Estimates, from a fitted model

ML-estimated E_g [eV]
Hg2CdS3 = 1.32
Na2SrSiS4 (R3c, rhombohedral) = 4.29
SrPdF6 = 2.94
BaCeAg0.4Cu0.6S3 = 1.89
Si0.9Ge0.1O2 = 7.74
Gd0.02Eu1.98ZnGe2S6O = 2.36
Pnma Sb2Se0.24S2.76 = 1.57
NaPS2 = 2.57
Mg3AsO4 = 4.51
Zn0.9S0.85Ga0.1P0.15 = 2.73
Mg0.1Ni0.9C2P2O2 (C2/m, monoclinic) = 2.14
AsOsSe (P2_1/c, monoclinic) = 0.98
Ag0.5Si0.02Ge0.98Pb1.75C4 = 1.60
Ba2MgS2F2 = 4.05
Ga2Ag0.5Cu0.5S3.5 = 2.41
Rb2AgIBr2 = 3.35
Hg2CeS4 = 1.97
Y0.49Yb0.51PO4 (I4_1/amd, tetragonal) = 4.49
CoSc1.6Tl0.4O4 = 2.61
SrLiN = 1.41
In0.04Al0.96As (F-43m, cubic) = 2.22
Sr2CaMoW3O15 = 3.87
YTa3O9 = 4.12
Rb3Mo2IO7 = 3.32
Nd2PtO2 (I4/mmm, tetragonal) = 1.22
RbZrSe3Au = 1.12
GaN0.9999C0.0001 = 3.37
Co0.4Mn1.6H8S3N2O12 = 3.96
Li2Zn(SnS3)2 = 2.91
Ibam Cs2ZnTe2 = 3.11
C2/m AgAu0.9Tl0.1S2 = 1.04
CeTl2As2S7 = 1.85